Surrogate-model predictions

stannite-type Cu₂CdSnTe₄(101) with a 3C-Ag(111) overlayer
functional: surrogate r2SCAN+rVV10
remark: this method failed a lab check: work of separation
work of separation: 1.2 J/m²

tetragonal TiAl(101) with a hexagonal Y₅Ge₃(0001) overlayer
functional: surrogate r2SCAN+rVV10
work of separation: 2.3 J/m²

rhombohedral perovskite LaCuO₃(112̄0) with a hexagonal Zr₅Si₃(101̄0) overlayer
functional: surrogate r2SCAN+rVV10
work of separation: 6.5 J/m²

rhombohedral RbLuSe₂(101̄1) with a cubic ZrRh₃(100) overlayer
functional: surrogate r2SCAN+rVV10
remark: this method failed a lab check: work of separation
work of separation: 1.5 J/m²

monoclinic PbTi₃O₇(001) with a hexagonal InGaO₃(0001) overlayer
functional: surrogate r2SCAN+rVV10
work of separation: 1.1 J/m²

Mo(110) on top of Ti₅Si₃(101̄0)
functional: surrogate r2SCAN+rVV10
remark: this method has passed no lab check, and failed one on pairs that react
work of separation: 4.6 J/m²

hexagonal BN(0001) with a cubic TmMg(110) overlayer
functional: surrogate r2SCAN+rVV10
remark: this method failed a lab check: work of separation
work of separation: 0.5 J/m²

Sn(100) on top of VSi-terminated V₃Si(001)
functional: surrogate r2SCAN+rVV10
remark: this method has passed no lab check, and failed one on pairs that react
work of separation: 2.4 J/m²

rhombohedral Ca₂PI(0001) with a hexagonal Ti(101̄0) overlayer
functional: surrogate r2SCAN+rVV10
remark: this method failed a lab check: work of separation
work of separation: 0.7 J/m²

P42/mnm RuO2(100) on Im-3m Mo(111)
functional: surrogate r2SCAN+rVV10
work of separation: 4.1 J/m²

trigonal Mg₃Sb₂(101̄1) with a C49 ZrSi₂(021) overlayer
functional: surrogate r2SCAN+rVV10
remark: this method failed a lab check: work of separation
work of separation: 0.8 J/m²

L12 ScRh₃(111) with a hcp Er(0001) overlayer
functional: surrogate r2SCAN+rVV10
work of separation: 3.9 J/m²

P63/mmc Zr(10-11) on Fm-3m LaSe(100)
functional: surrogate r2SCAN+rVV10
work of separation: 1.8 J/m²

P-62m Pd2Si(10-10) on P63mc AlN(11-20)
functional: surrogate r2SCAN+rVV10
remark: this method failed a lab check: work of separation
work of separation: 2 J/m²

CrSi2-type NbGe₂(0001) with a hexagonal LiPd(101̄0) overlayer
functional: surrogate r2SCAN+rVV10
work of separation: 3.1 J/m²

orthorhombic YF₃(010) with a cubic GaSb(110) overlayer
functional: surrogate r2SCAN+rVV10
work of separation: 0.3 J/m²

tetragonal PbTiO₃(100) with a tetragonal CuInSe₂(110) overlayer
functional: surrogate r2SCAN+rVV10
work of separation: 0.7 J/m²

face-centered cubic Al(100) with a hexagonal Sc₅Si₃(101̄0) overlayer
functional: surrogate r2SCAN+rVV10
work of separation: 2.6 J/m²

monoclinic Gd₃BiO₃(100) with a hexagonal PtSn(101̄0) overlayer
functional: surrogate r2SCAN+rVV10
remark: this method failed a lab check: work of separation
work of separation: 1.2 J/m²

rhombohedral Ca₂AsI(0001) with a hexagonal Sc₅Si₃(101̄0) overlayer
functional: surrogate r2SCAN+rVV10
remark: this method failed a lab check: work of separation
work of separation: 0.5 J/m²

tetragonal Cu₂ZnGeS₄(110) with a cubic AlP(100) overlayer
functional: surrogate r2SCAN+rVV10
work of separation: 1.1 J/m²

high-temperature hexagonal BaAl₂O₄(101̄0) with a yellow TlI(010) overlayer
functional: surrogate r2SCAN+rVV10
work of separation: 0.9 J/m²

Ca(001) on top of TiN(110)
functional: surrogate r2SCAN+rVV10
remark: this method has passed no lab check, and failed one on pairs that react
work of separation: 2.5 J/m²

orthorhombic ZnAs(010) with a tetragonal TiAl₃(001) overlayer
functional: surrogate r2SCAN+rVV10
remark: this method failed a lab check: work of separation
work of separation: 2 J/m²